Q: What does ML-r2SCAN give for Mg4SnSi in R-3m (remark: without LO-TO splitting)?
A: The highest zone-center phonon is 289 cm-1.

Q: What does ML-r2SCAN give for Ba26LuO26N in Fm-3m (remark: without LO-TO splitting)?
A: The highest zone-center phonon is 460 cm-1.